Estimates, from a fitted model

# ML-estimated highest phonon frequency ω_max [cm-1]; ML-estimated thermal conductivity [W/(m K)]; ML-estimated compression modulus [GPa]; ML-estimated formation enthalpy [eV/at.]
Ba3As2CdO9 (P-3m1) 861 2.07 90 -2.44
Cs3CrO8 957 0.99 26 -1.30
KSbS3 391 1.25 18 -0.66
Lu0.9Yb0.1F3 566 2.90 100 -4.35
orthorhombic K1.98Na0.02O2 (Cmce) 766 1.53 35 -1.29
Ti5Fe0.2Sb2.8 317 3.53 110 -0.62
KN 1409 2.68 21 -0.13
KSn2P3 378 3.08 35 -0.31
EuGa6 238 8.5 55 -0.36
SnGeS 288 5.7 42 -0.29
trigonal Cs3Bi1.2Dy0.8Br9 (P-3m1) 198 0.229 14 -1.66
Lu6CdCS12 707 1.29 74 -1.74
Co2CdSb 244 14.9 120 -0.02
Y3Mg4Zn4P3S8 376 2.07 66 -1.46
Ca3Mo2Se2O13 945 1.98 58 -2.23
NaDy3S2O5 682 2.08 100 -2.94